Surrogate-model predictions

| formula | method | remark | work of separation (WoS) [J m⁻²] |
|---|---|---|---|
| body-centered cubic V (100)/cubic BP (100) junction | estimated r²SCAN+rVV10 | this method failed a lab check: work of separation | 4.74 |
| ε-Ni₃N (101̄1)/TiO₂ (100) (P4₂/mnm) junction | estimated r²SCAN+rVV10 | this method failed a lab check: work of separation | 1.69 |
| hexagonal Ta₂AlC (0001)/hexagonal Mg (101̄1) junction | estimated r²SCAN+rVV10 | - | 3.11 |
| I4/mmm TiGa3(112) on Fd-3m LaRh2(110) | estimated r²SCAN+rVV10 | - | 3.2 |